About these data: all values are estimated by a machine-learned model of the named method and are neither calculated nor measured. Some random noise has been added.

Estimated interfacial dopant segregation energy for the sulfur-on-Si substitution at the boundary between Si(110) and a film of TaB₂ (remark: an idealized interface) (ML-predicted r2SCAN): -3.1 eV.
Checked the ML-predicted r2SCAN segregation energy (final minus initial energy as the dopant leaves the semiconductor interior for the best interface site) for tellurium substituting for Si at the buried interface of CaSi-covered Si(110) (remark: an idealized interface) and got -1.9 eV.
In this work, the segregation energy (best interface site versus semiconductor bulk, negative values favour pile-up) for the Co_i defect at the buried interface of Re-covered Si(111) (remark: an idealized interface) at the ML-predicted r2SCAN level is about -3.35 eV.
We report the ML-predicted r2SCAN segregation energy per atom (most stable interface position minus a position inside the semiconductor) for boron substituting for Ge at the interface that Ge(111) forms with BaSi (remark: an idealized interface) as -0.1 eV.
For the dopant segregation energy of a substitutional aluminum atom located at the SiGe(110)/Sn boundary (remark: an idealized interface), ML-predicted r2SCAN yields -0.5 eV.
The ML-predicted r2SCAN functional places the bulk-to-interface transfer energy (dopant energy at the best interface site minus that in the semiconductor) for one chlorine atom in an interstitial position at the boundary between Si(110) and a film of Cu (remark: an idealized interface) at -1.16 eV.
Density functional theory with ML-predicted r2SCAN puts the segregation energy (negative when the best interface site is more stable than a site inside the semiconductor) for gallium on a host lattice site at the interface that Si(111) forms with MoAl₅ (remark: an idealized interface) at -0.7 eV.
Based on ML-predicted r2SCAN, the energy of segregation (dopant at the optimal interface site minus dopant in the semiconductor) for a single zinc atom replacing Si at the buried interface of Pt₂Si (ThH2 type)-covered Si(111) (remark: an idealized interface) is estimated at -0.30 eV.
The ML-predicted r2SCAN segregation energy (minimum dopant energy over interface sites minus its energy within the semiconductor) for the gold interstitial at the interface of Si(110) with an overlayer of Sr₅Ge₃ (relaxed from COD 8101451) (remark: an idealized interface) is -3.3 eV.
Going by ML-predicted r2SCAN, the bulk-to-interface segregation energy for a single platinum interstitial at the interface of CoSi on Si(110) (remark: an idealized interface) should be about -2.6 eV.
With ML-predicted r2SCAN, the solute segregation energy (energy with the dopant at its preferred interface site less that with it in the semiconductor) for substitutional germanium on the Si site at the interface of Os on Si(111) (remark: an idealized interface) is about 0.08 eV.
We report the ML-predicted r2SCAN segregation energy per atom (most stable interface position minus a position inside the semiconductor) for interstitial cobalt at the junction of NbAl₃ and Si(001) (remark: an idealized interface) as -1.6 eV.
What does ML-predicted r2SCAN give for the segregation energy of an extra silver atom between lattice sites at the interface between Sb (arsenic type) and Si(110) (remark: an idealized interface)? -2.23 eV.
Result for a single carbon atom replacing Si located at the Si(110)/Nb₃Sn boundary (remark: an idealized interface), ML-predicted r2SCAN level, interfacial segregation energy (energy at the preferred interface site, taking the semiconductor interior as zero): -0.84 eV.
Next is the magnesium-on-Si substitution located at the Si(110)/VSi₂ boundary (remark: an idealized interface), where ML-predicted r2SCAN puts the segregation energy (dopant energy at the best interface site minus that inside the semiconductor) at about -2.6 eV.
Method: ML-predicted r2SCAN; property: interfacial dopant segregation energy; structure: manganese at an interstitial site at the plane of contact between LaNi₃ and Si(111) (remark: an idealized interface); value: -1.7 eV.
